At the ML-r2SCAN meta-GGA level, a neutral carbon monovacancy (V_C) in Zr2CO (P63/mmc, hexagonal) (C-rich conditions) shows a defect formation energy of 3.0 eV.
At the ML-r2SCAN+rVV10 level, C4H5O4NS (P1, triclinic) shows an estimated E_gap of 4.2 eV.